# Properties predicted by machine learning (not calculations)

Formula  Symmetry  Method  Result
Ba2InCr3  Cm  ML-r²SCAN  interband contribution to ε2 at 5 eV 4.5
hexagonal TcIr₃Sb₈  P6̄m2  ML-r²SCAN  abs(P(EF)) 2 %